Estimated by a model fitted to DFT

monoclinic HfO2 (P21/c), Mn_i-N_i complex
functional: ML-estimated HSE06
binding energy (positive if they attract) (Mn_i(+2) + N_i(+2) → Mn_i–N_i(+4)): -0.08 eV

4H-SiC, Si-site Co with an adjacent Si vacancy, q = +2
functional: ML-r2SCAN
kinetic barrier to long-range diffusion: 5.04 eV